Surrogate-model predictions

Calculations on the 1NN complex of substitutional Ti on the Zn site with a vacancy on the S sublattice in zinc-blende ZnS with ML-HSE06 yield a charge-neutral pair binding energy of 0.84 eV.
Calculations on the first-neighbour pair formed by La on the Ga sublattice and one Be atom in place of a host Ga atom in β-Ga2O3 with estimated HSE06 (remark: shallow levels aren't counted) yield a transition level below conduction band (0/-1) of 2.77 eV.
With ML-predicted r2SCAN, we obtain for W migration by the interstitial mechanism in Si (Fd-3m) (diamond-cubic, charge 0) an activation energy for migration of 1.91 eV.
Calculations on the 1NN complex of the Fe_Al substitutional defect with Fe at a site normally held by Al in wurtzite AlN (P63mc) with ML-predicted HSE06 yield a binding energy of the neutral pair of 0.2 eV.
Calculations on the 0 state of the Se_O–V_O complex in ZrO2 (tetragonal) with estimated HSE06 yield a long-range migration barrier of 2.84 eV.
With ML-predicted HSE06, we obtain for a complex of Cu on the Hf site and Te on the O site in monoclinic HfO2 a fixed-charge binding energy for Cu_Hf(-1) + Te_O(0) → Cu_Hf–Te_O(-1) of 3.26 eV.
With ML-estimated HSE06, we obtain for an extra Be atom between lattice sites as a nearest neighbour of the Se_O substitutional defect in tetragonal SrTiO3 a binding energy of the pair in charge state +4 of -0.06 eV.
Calculations on C on In's site next to Nb on In's site in zinc-blende InP (F-43m) with ML-predicted HSE06 yield a stabilization energy of the pair in C_In(+1) + Nb_In(0) → C_In–Nb_In(+1) of 0.42 eV.
Calculations on B on Si's site next to Re on Si's site in α-quartz SiO2 with ML-predicted HSE06 yield an energy gain upon B_Si(0) + Re_Si(+1) → B_Si–Re_Si(+1) of 1.97 eV.
With surrogate HSE06, we obtain for a vacancy left by a missing Ga atom and the Li_i defect side by side in wurtzite GaN (remark: shallow levels aren't counted) a ε(-1/-2) − E_V of 1.47 eV.
Calculations on a F_i interstitial beside S on the O site in bixbyite In2O3 with ML-HSE06 yield a pair binding energy for a Fermi level at the host's own trapped hole's level of 1.41 eV.
With ML-predicted HSE06, we obtain for a complex of an Ag_Hf substitution and Re replacing a Hf atom in Hf0.5Zr0.5O2 in hafnia's polar orthorhombic form, with Hf and Zr in alternate (001) planes a binding energy (positive if they attract) (Ag_Hf(-3) + Re_Hf(+3) → Ag_Hf–Re_Hf(0)) of 1.74 eV.